Estimates, from a fitted model

For each compound: ML-estimated melting point T_m [kelvin]; ML-estimated modulus of elasticity [GPa]; ML-estimated enthalpy of formation from the elements [eV atom⁻¹]; ML-estimated thermal conductivity k [W/(m K)]
selenium(IV) fluoride (SeF4) = 250, 17.9, -1.68, 1.3
NCl4 = 228, 11.1, 0.05, 1.5
LaErSe3 = 1823, 76, -2.17, 1.1
AlTlTe2 = 1146, 36.2, -0.52, 0.61
Cu3Sb2Se2 (C2/m, no. 12) = 871, 46.8, -0.20, 5.0
Cs2K9Li2Y3Cl22 = 911, 24.6, -2.41, 0.67
KCu2Cl3 = 546, 22.5, -1.22, 0.42
K3ZnI5 = 724, 14.4, -1.42, 0.56
Li30Hf2Sn13 = 1060, 57, -0.41, 5.9
PLaTe3 (P21/c, no. 14) = 1193, 45.5, -0.90, 0.9
K8HfMnO7 = 1189, 47.7, -2.00, 1.5
NiCl4 = 508, 29.6, -0.64, 3.0
Ca0.8Sr0.2F2 = 1532, 99, -4.24, 4.3
Zr3Ru7 (P63/mmc) = 2125, 186, -0.35, 11
Sr0.81La0.19Si6 (Pm-3m, no. 221) = 1270, 116, -0.17, 11
ReHS4 = 720, 25.8, -0.29, 4.2
Dy4InSbSe9 = 1452, 70, -1.52, 0.57
Ba2SeS = 2117, 62, -2.37, 3.8
PrCrTe3 = 1533, 72, -1.03, 1.1
La3BI12 = 771, 19.6, -1.39, 0.54
SbI3O9 = 767, 54, -0.56, 1.9
ScSi3 = 1342, 170, -0.39, 30
ZnLa2Se4 = 1617, 72, -1.87, 1.1
TaAgTe3 = 1232, 59, -0.33, 0.8